Within ML-r2SCAN, Fe3Ir2Pt3Au2 (space group #1) is found to have an estimated band gap of 0.00 eV.
Within ML-r2SCAN, Al2O3 with a Ti3Re overlayer (remark: a learned potential made the glass; this method failed a lab check) is found to have an effective work function of 3.66 eV.
amorphous Hf79Al14La7 oxynitride with 25% N was studied in ML-r2SCAN+rVV10 (remark: a learned potential made the glass), where its formation energy equals -3.14 eV/atom.
Within ML-r2SCAN with HSE06 band edges, a substitutional hafnium impurity at the silicon site in BaSiF6 (space group #166) (remark: further charges may be stable) is found to have a transition level above valence band (0/-1) of 8.64 eV.
Within ML-r2SCAN, quasi-harmonic to first order, C3H10Cl2N2O4 (space group #2) is found to have a mean linear thermal expansion at 300 K by r2SCAN of 25.4 10⁻⁶/K.
Within ML-r2SCAN, Na3CrH6 (space group #148) is found to have a static dielectric constant of 6.8.
NiGe7V8O32 (space group #42) was studied in ML-r2SCAN+U, where its formation energy equals -2.14 eV/atom.
Within ML-HSE06 with spin–orbit coupling, InP0.5625Sb0.4375/In0.6875Ga0.3125As0.8125Sb0.1875 on InP(001) (remark: this method failed a lab check) is found to have a hole barrier from the first layer into the second of 0.14 eV.
Within ML-r2SCAN+rVV10, C16H16Ag2F6N2O6S4 (space group #2) is found to have a formation energy of -0.47 eV/atom.
glassy Te38Se30Sb18Si14 was studied in ML-r2SCAN+D3 (remark: a learned potential made the glass), where its formation energy equals -0.13 eV/atom.
Within an ML model of a learned potential, glassy S73As16Si11 is found to have a density of 2.22 g/cm³.
Within ML-r2SCAN+rVV10, delafossite-type PtCoO2(01−12) covered by Ti(0001) (remark: this method failed a lab check) is found to have a work of separation of 5.10 J/m².